# Approximate values from a learned model for materials that may not exist (not simulated directly)

With ML-r2SCAN+rVV10, we obtain for Na2Ca3I8 (space group #12) a hole eff. mass of 2.50 m₀. With ML-DFT (r2SCAN), we obtain for Ta2Te2O11 (space group #14) a hole eff. mass of 4.6 m₀. Calculations on RbCuCrF6 (space group C2) with ML-r2SCAN+U yield a hole eff. mass of 35 m₀. Calculations on Li3MoO4 (space group #121) with ML-DFT (r2SCAN) yield a hole eff. mass of 7.7 m₀. With ML-r2SCAN+rVV10, we obtain for Rb2GaP2 (space group #62) a hole eff. mass of 2.15 m₀. With ML-r2SCAN+rVV10, we obtain for Sn2As2O7 (space group #2) a hole eff. mass of 3.01 m₀. With ML-r2SCAN+rVV10, we obtain for SrSeS2 (space group #113) a hole eff. mass of 1.59 m₀. With ML-r2SCAN+U+rVV10, we obtain for K2LiPuBr6 (space group #14) a hole eff. mass of 23.1 m₀. With ML-DFT (r2SCAN), we obtain for ZnSCl3·H2Cl (space group #19) a hole eff. mass of 7.9 m₀. Calculations on AlBSe2 (space group #65) with ML-r2SCAN+rVV10, without spin-orbit coupling, averaged at 300 K, over all directions yield a direction-averaged hole mass of 0.53 m₀. With ML-r2SCAN+rVV10, we obtain for C10H20O6 (space group P21) a hole eff. mass of 8.0 m₀. With ML-DFT (r2SCAN), we obtain for LiSi3B (space group #92) a hole eff. mass of 0.47 m₀. With ML-DFT (r2SCAN), we obtain for AgBi2InTe5 (space group #36) a hole eff. mass of 0.58 m₀. With ML-r2SCAN+rVV10, without spin-orbit coupling, averaged at 300 K, over all directions, we obtain for ZrSnSe3 (space group #148) a direction-averaged hole mass of 0.323 m₀. Calculations on NaMnLaSe3 (space group #63) with ML-r2SCAN+rVV10 yield a hole eff. mass of 3.6 m₀. With ML-r2SCAN+rVV10, we obtain for BaH2CF6 (space group #6) a hole eff. mass of 11.3 m₀. Calculations on KAg5F6 (space group #12) with ML-DFT (r2SCAN) yield a hole eff. mass of 2.87 m₀. Calculations on Cs2SrMnSb2Cl8 (space group #164) with ML-r2SCAN+U+rVV10 yield a hole eff. mass of 1.03 m₀. With ML-r2SCAN+rVV10, we obtain for KPrSiSe4 (space group #4) a hole eff. mass of 0.90 m₀. Calculations on Na2SrNb2O7 (space group #139) with ML-r2SCAN+rVV10 yield a hole eff. mass of 2.90 m₀. Calculations on Ag3HgAsO4 (space group #1) (carriers: holes) with ML-HSE06 with spin-orbit coupling where it matters, averaged at 300 K, over all directions yield an average effective mass of holes with the HSE06 hybrid functional of 0.96 m₀. Calculations on ScAl2P3 (space group #36) with ML-DFT (r2SCAN) yield a hole eff. mass of 0.93 m₀. Calculations on Ba2Cu3O6 (space group P4212) with ML-DFT (r2SCAN) yield a hole eff. mass of 11.5 m₀. Calculations on Fr4Rb2Ca3H4Cl8 (space group #2) with ML-DFT (r2SCAN) yield a hole eff. mass of 12.3 m₀.